Machine-learning estimates, not calculations

Fm-3m ScAs(100) on Fm-3m HfB12(100) | surrogate r²SCAN+rVV10 | ideal work of separation: 2.37 J/m2
Fm-3m Cu(111) on Pm-3m ErMg(100) | surrogate r²SCAN+rVV10 | ideal work of separation: 2.83 J/m2
Ba3SnO(111) with a Nb3Sn(111) overlayer | surrogate r²SCAN+rVV10 | ideal work of separation: 2.04 J/m2
CaGa4O7(100) with a SrGa4O7(100) overlayer | surrogate r²SCAN+rVV10 | ideal work of separation: 2.77 J/m2
MnS(100) with an Er2O2Se(01-11) overlayer | surrogate r²SCAN+rVV10 | ideal work of separation: 1.01 J/m2
SrPd2(111) with a LaCd(111) overlayer | surrogate r²SCAN+rVV10 | ideal work of separation: 2.66 J/m2
δ-NbN(100) with a MgAu(100) overlayer | surrogate r²SCAN+rVV10 | ideal work of separation: 2.32 J/m2
I4/mmm Gd2BiO2(001) on P6/mmm TiB2(10-12) | surrogate r²SCAN+rVV10 | ideal work of separation: 2.72 J/m2